Machine-learning estimates, not calculations

Formula	System	Method	Result
α-quartz germanium oxide	tungsten diffusing interstitially, charge state 0	ML-predicted DFT-HSE06	migration barrier 1.47 eV
hexagonal gallium(III) nitride	(Si_Ga–V_Ga) defect complex	estimated DFT-HSE06	binding energy (positive if they attract) (Fermi level at the valence band's top) -0.3 eV